# Estimates from a network trained on simulations for known or invented materials (not simulated directly)

At the ML-r²SCAN level, La3IrIn in #160 shows a density ρ of 7.68 g/cc.
At the ML-r²SCAN level, LaPdAuIn2 in #129 shows a density ρ of 9.5 g/cc.
According to ML-r²SCAN+rVV10, La5TbO6Te3 in #122 has a density ρ of 6.87 g/cc.
According to ML-r²SCAN+U, Cu4FeSbRh4O11 in #156 has a density ρ of 6.75 g/cc.